Crystal  Symmetry  Theory  Formation energy [eV/atom]
LaN2  C2/c  ML-DFT-r2SCAN  -1.01